These calculated values have been blurred a little, so none is exact

{"formula": "wurtzite GaN", "case": "silicon in place of one gallium atom paired with a fluorine interstitial", "xc": "approximate HSE06", "remark": "Si_Ga–F_i(+2) can rearrange into a lower defect", "+2/0 level, VBM-referenced [eV]": 0.47}
{"formula": "alpha-Al2O3", "sg": "R-3c", "case": "Ge at a site normally held by Al immediately neighbouring an empty O lattice site", "xc": "approximate HSE06", "remark": "Ge_Al–v_O can rearrange into a lower defect", "ε(+1/0) above the valence band maximum [eV]": 5.32}